Estimated by a model fitted to DFT

formula	theory	remark	work of separation [J/m²]
BiAlO₃(11-20) (R3c)/K₃Bi(0001) (P6₃/mmc) stack	ML-estimated r2SCAN+rVV10	-	0.9
Mg(0001) (P6₃/mmc)/BaSiO₃(001) (P2₁2₁2₁) stack	ML-estimated r2SCAN+rVV10	this method failed a lab check: work of separation	0.7
V₃B₂(110) (P4/mbm)/SrP(10-10) (P-62m) stack	ML-estimated r2SCAN+rVV10	this method failed a lab check: work of separation	2.9
Pnnm CuSe2(101) on P4/mmm PdHg(111)	ML-estimated r2SCAN+rVV10	-	1.4
Im-3m K(110) on Fm-3m ScSe(100)	ML-estimated r2SCAN+rVV10	-	0.4
Pmmn Cu3Sn(100) on Pnma SnSe(100)	ML-estimated r2SCAN+rVV10	this method failed a lab check: work of separation	0.7
R-3m PtTe(0001) on P4/mmm NbRu(110)	ML-estimated r2SCAN+rVV10	-	2.4
Cu₂HgSiS₄(110) (Pmn2₁)/ThSiO₄(110) (I4₁/amd) stack	ML-estimated r2SCAN+rVV10	-	0.6
Ta(110) (Im-3m)/MnO₂(110) (P4₂/mnm) stack	ML-estimated r2SCAN+rVV10	this method failed a lab check: work of separation	3.8
Pd(100) (Fm-3m)/Rh(110) (Fm-3m) stack	ML-estimated r2SCAN+rVV10	-	3.8
Fe(110) (Im-3m)/NbRuSb(110) (F-43m) stack	ML-estimated r2SCAN+rVV10	this method failed a lab check: work of separation	3.8
P-62m Pd2Ge(11-21) on Pm-3m ScPt3(111)	ML-estimated r2SCAN+rVV10	-	3.3